Surrogate-model predictions (not first-principles results)

ML-r²SCAN gives ZrRuNiAl (F-43m) an ε2^inter(1.25 eV) of 19.1. ML-r²SCAN gives ZnBeSe2 (Pmc21) an electron effective mass along c of 0.241 m_e.